Estimated by a model fitted to DFT

surrogate r2SCAN+rVV10 gives P-3m1 TiSe2(0001) on F-43m SiC(110) (remark: this method failed a lab check: work of separation) an interface separation energy of 0.46 J/m².
surrogate r2SCAN+rVV10 predicts that Pm-3n Nb3Sn(100) on I4/mcm Co2B(211) has an interface separation energy of 3.9 J/m².
surrogate r2SCAN+rVV10 predicts that Pnma Pt3Ge2(001) on Fm-3m Pd(100) has an interface separation energy of 3.27 J/m².
surrogate r2SCAN+rVV10 predicts that the nickel(111)/KSmS2(10-14) interface (remark: this method failed a lab check: work of separation) has an interface separation energy of 1.45 J/m².
surrogate r2SCAN+rVV10 predicts that Pm-3m TaIr3(100) on Pmc21 InGaN2(010) [wurtzite (10-10)] (remark: this method failed a lab check: work of separation) has an interface separation energy of 3.34 J/m².
surrogate r2SCAN+rVV10 gives the Pd4Se(100)/germanium selenide (001) interface (remark: this method failed a lab check: work of separation) an interface separation energy of 1.91 J/m².
surrogate r2SCAN+rVV10 gives the manganese aluminum (001)/AlInN2(010) [wurtzite (10-10)] interface (remark: this method failed a lab check: work of separation) an interface separation energy of 2.69 J/m².
surrogate r2SCAN+rVV10 predicts that the zinc chromite (100)/barium stannate (110) interface has an interface separation energy of 2.1 J/m².
surrogate r2SCAN+rVV10 predicts that the hafnium carbide (100)/magnesium(0001) interface has an interface separation energy of 1.52 J/m².
surrogate r2SCAN+rVV10 gives Pmmn CuTe(001) on Pm-3m MgPd(100) an interface separation energy of 1.32 J/m².
surrogate r2SCAN+rVV10 gives the Y2BiO2(103)/FeNi(001) interface an interface separation energy of 1.96 J/m².
surrogate r2SCAN+rVV10 gives the yttrium tantalate (001)/orthorhombic strontium zirconate (010) interface an interface separation energy of 1.32 J/m².